Estimates, from a fitted model

The ML-estimated volume per atom of MgCl1.8Br0.2 is 22 Å³ (room temperature). The ML-estimated volume per atom of Y3Pb is 29 Å³ (room temperature).